Surrogate-model predictions

estimated DFT-HSE06 predicts that the sulfur-potassium pair (S_O–Kᵢ) in monoclinic Ga₂O₃ (remark: shallow levels aren't counted) has a transition level above valence band (+3/+1) of 1.29 eV.
estimated DFT-HSE06 predicts that Sc on Ce's site next to interstitial Cl in ceria (CeO2) (Fm-3m) (remark: shallow levels aren't counted) has a transition level above valence band (+1/0) of 0.98 eV.
surrogate DFT-HSE06 predicts that the yttrium-cobalt pair (Y_Hf–Coᵢ) in HfZrO₄ (Pc) (chemically ordered alloy) (remark: shallow levels aren't counted) has a transition level above valence band (+1/0) of 2.9 eV.
estimated DFT-HSE06 gives Ba on Al's site next to interstitial O in alpha-Al2O3 (R-3c) (remark: shallow levels aren't counted) a transition level above valence band (-1/-3) of 4.69 eV.
ML-predicted DFT-HSE06 gives the fluorine-sodium pair (F_O–Naᵢ) in α-quartz GeO₂ (P3₁21) (remark: shallow levels aren't counted) a transition level above valence band (+2/0) of 3.24 eV.
surrogate DFT-HSE06 predicts that a complex of a silicon dopant on an oxygen site and vanadium in an interstitial position in InGaZnO₄ (P2/m) (chemically ordered alloy) (remark: shallow levels aren't counted) has a transition level above valence band (+7/+5) of 0.8 eV.
estimated DFT-HSE06 predicts that the carbon-palladium pair (C_Si–Pd_C) in 4H-SiC (remark: shallow levels aren't counted) has a transition level above valence band (-1/-2) of 3 eV.
estimated DFT-HSE06 predicts that the lithium-lithium pair (Liᵢ–Liᵢ) in o-HfO₂ (Pca2₁) (remark: shallow levels aren't counted) has a transition level above valence band (+2/0) of 5.21 eV.
surrogate DFT-HSE06 gives the iron-hafnium pair (Fe_Ga–Hf_Ga) in GaN (remark: shallow levels aren't counted) a transition level above valence band (+1/0) of 2.14 eV.
estimated DFT-HSE06 predicts that the sodium-silicon pair (Naᵢ–Siᵢ) in Si (remark: shallow levels aren't counted) has a transition level above valence band (+1/0) of 0.64 eV.
ML-estimated DFT-HSE06 gives the calcium-beryllium pair (Ca_Si–Beᵢ) in β-Si₃N₄ (remark: shallow levels aren't counted) a transition level above valence band (0/-2) of 4.85 eV.
surrogate DFT-HSE06 gives B on Al's site next to interstitial Cl in wurtzite AlN (P63mc) (remark: shallow levels aren't counted) a transition level above valence band (+1/0) of 3.11 eV.
surrogate DFT-HSE06 gives the carbon-tellurium pair (C_Y–Te_O) in cubic Y₂O₃ (remark: shallow levels aren't counted) a transition level above valence band (+3/+1) of 1.58 eV.
ML-predicted DFT-HSE06 gives a complex of fluorine in an interstitial position and vanadium in an interstitial position in ZnO (remark: shallow levels aren't counted) a transition level above valence band (+1/0) of 2.38 eV.
ML-predicted DFT-HSE06 predicts that the iron-oxygen pair (Fe_In–Oᵢ) in InP (remark: shallow levels aren't counted) has a transition level above valence band (0/-1) of 0.73 eV.
ML-predicted DFT-HSE06 predicts that the magnesium-scandium pair (Mg_Si–Sc_Si) in alpha-quartz SiO₂ (P3₂21) (remark: shallow levels aren't counted) has a transition level above valence band (-2/-3) of 4.8 eV.
surrogate DFT-HSE06 gives the boron-germanium pair (B_Be–Ge_Be) in wurtzite BeO (remark: shallow levels aren't counted) a transition level above valence band (+3/+1) of 4.26 eV.
estimated DFT-HSE06 gives the carbon-chromium pair (C_O–Crᵢ) in rutile TiO₂ (remark: shallow levels aren't counted) a transition level above valence band (+6/+5) of 2.17 eV.
ML-DFT-HSE06 predicts that the indium-strontium pair (In_Sn–Sr_Sn) in rutile SnO₂ (P4₂/mnm) (remark: shallow levels aren't counted) has a transition level above valence band (+1/0) of 0.4 eV.
surrogate DFT-HSE06 gives the oxygen-chromium pair (O_N–Crᵢ) in c-BN (remark: shallow levels aren't counted) a transition level above valence band (0/-1) of 5.47 eV.
ML-predicted DFT-HSE06 gives the beryllium-calcium pair (Be_Zr–Ca_Si) in ZrSiO₄ (I4₁/amd) (remark: shallow levels aren't counted) a transition level above valence band (+1/0) of 0.82 eV.
surrogate DFT-HSE06 gives the iodine-chlorine pair (I_O–Clᵢ) in c-In₂O₃ (remark: shallow levels aren't counted) a transition level above valence band (+4/+2) of 0.27 eV.
surrogate DFT-HSE06 gives the carbon-hydrogen pair (C_Hf–Hᵢ) in HfSiO₄ (I4₁/amd) (remark: shallow levels aren't counted) a transition level above valence band (-1/-3) of 5.51 eV.
ML-estimated DFT-HSE06 gives Ge on C's site next to Ni on C's site in C (Fd-3m) (remark: shallow levels aren't counted) a transition level above valence band (0/-1) of 2.91 eV.